Surrogate-model predictions

At the surrogate r2SCAN+rVV10 level, Zr5Te6(11-20) on a PbS(111) substrate (remark: this method failed a lab check: work of separation) shows a work of separation of 0.83 J/m².
At the surrogate r2SCAN+rVV10 level, WB(001) on a CaCd2As2(0001) substrate (remark: this method failed a lab check: work of separation) shows a work of separation of 1.2 J/m².
At the surrogate r2SCAN+rVV10 level, ScGe2(010) on an In(001) substrate shows a work of separation of 1.58 J/m².
At the surrogate r2SCAN+rVV10 level, Cmcm Hf3AlN(001) on R-3 CaPdF6(01-12) (remark: this method failed a lab check: work of separation) shows a work of separation of 6.82 J/m².
At the surrogate r2SCAN+rVV10 level, RbSmSe2(10-14) on a SnSe(100) (Pnma) substrate shows a work of separation of 0.48 J/m².
At the surrogate r2SCAN+rVV10 level, Nb3Si(110) on a Fe3O4(111) substrate shows a work of separation of 3.32 J/m².
According to surrogate r2SCAN+rVV10, the HfSi2(101)/Ba(110) interface (remark: this method has passed no lab check, and failed one on pairs that react) has a work of separation of 1.79 J/m².
At the surrogate r2SCAN+rVV10 level, V3Si(100) on a HgIn(11-20) substrate shows a work of separation of 2.47 J/m².
According to surrogate r2SCAN+rVV10, LiGa(100) on a MoB(001) substrate has a work of separation of 2.51 J/m².
At the surrogate r2SCAN+rVV10 level, NbGe2(10-11) on an Ag2BaSnS4(100) substrate (remark: this method failed a lab check: work of separation) shows a work of separation of 1.37 J/m².
At the surrogate r2SCAN+rVV10 level, MgAu(111) on a ScSe(100) substrate shows a work of separation of 1.23 J/m².
According to surrogate r2SCAN+rVV10, Im-3m K(111) on Cmcm NbB(111) has a work of separation of 1.05 J/m².
At the surrogate r2SCAN+rVV10 level, AuSn4(010) on a HoTl(111) substrate shows a work of separation of 2.05 J/m².
According to surrogate r2SCAN+rVV10, MnAs(10-10) on a Zr3Te(100) substrate has a work of separation of 2.56 J/m².
At the surrogate r2SCAN+rVV10 level, PtGe2(101) on a PbSe(100) substrate (remark: this method failed a lab check: work of separation) shows a work of separation of 1.29 J/m².
At the surrogate r2SCAN+rVV10 level, Mo3Si(100) on a TiN(100) substrate shows a work of separation of 2.36 J/m².
At the surrogate r2SCAN+rVV10 level, Pm-3m NdCd(110) on P63/mmc Er(0001) shows a work of separation of 2.19 J/m².
According to surrogate r2SCAN+rVV10, WN(0001) on a Pd5B2(100) substrate has a work of separation of 4.78 J/m².
At the surrogate r2SCAN+rVV10 level, MgF2(100) on an InGaSb2(100) [zincblende (110)] substrate shows a work of separation of 0.23 J/m².
According to surrogate r2SCAN+rVV10, PrHg(110) on a bcc W(111) substrate has a work of separation of 3.03 J/m².
At the surrogate r2SCAN+rVV10 level, the LaOCl(001)/In(101) interface (remark: this method failed a lab check: a work of adhesion's change between two substrates) shows a work of separation of 0.29 J/m².
According to surrogate r2SCAN+rVV10, Fm-3m YSb(100) on Pm-3m TbHg(111) has a work of separation of 1.52 J/m².
According to surrogate r2SCAN+rVV10, P6/mmm HfB2(10-11) on P63/mmc Tl(0001) has a work of separation of 1.56 J/m².
At the surrogate r2SCAN+rVV10 level, Sn(101) on a fcc Co(100) substrate shows a work of separation of 2.92 J/m².